Estimates, from a fitted model

# ML-estimated band gap energy [eV]; ML-estimated thermal conductivity [W/m·K]
PbHfLi2Se4: 1.36 0.82
RbYW2O6 (Pnma): 0.81 3.54
GdNaSe2: 3.02 2.19
Al15K8N25: 3.42 8.1
Fe2Na2H2O5: 2.29 3.72
Gd1.8Y0.2Zr2O7: 4.91 1.63
Si0.08Ge0.92Te: 0.69 1.40
CdEuSiSe4: 2.42 1.08